Estimated by a model fitted to DFT

With ML-r2SCAN+rVV10, we obtain for Cu3Au(100) deposited on tetragonal MoO2(101) an interface separation energy of 2 J/m².
Calculations on YPt2(110) deposited on Ru2Si(010) with ML-r2SCAN+rVV10 yield an interface separation energy of 3.8 J/m².
With ML-r2SCAN+rVV10, we obtain for Sb(0001) deposited on AgCl(110) (remark: this method failed a lab check: work of separation) an interface separation energy of 0.6 J/m².
Calculations on Cmcm CrB(010) on I-4 ZnAl2Se4(001) with ML-r2SCAN+rVV10 (remark: this method failed a lab check: work of separation) yield an interface separation energy of 1.9 J/m².